Machine-learning estimates, not calculations

Calculations on the As_Si substitutional defect and a single Li interstitial on neighbouring sites in 4H-SiC with surrogate HSE06 yield a pair binding energy (As_Si(+1) + Li_i(+1) → As_Si–Li_i(+2)) of -0.39 eV.